crystal	space group	functional	WF [eV]
Ag5Cu (203)	P4/mmm, tetragonal	ML-r2SCAN	4.37